| formula | symmetry | system | method | remark | result |
|---|---|---|---|---|---|
| Si8H8O2 | P-1 | - | ML-r2SCAN+rVV10 | - | electron effective mass 0.86 m_0 |
| Mg6TiO8 | Fm-3m | Nb substitutional on Ti | ML-DD-RSH-CAM | further charges may be stable | transition level ε(+1/0) measured from the VBM 5.25 eV |
| SrCaZnP2(011) | Cmc21 | - | ML-r2SCAN+rVV10 | - | surface formation energy 0.97 J m⁻² |
| NiPd3O8 | C2/m | - | ML-r²SCAN | - | modulus of rigidity (G) 62 GPa |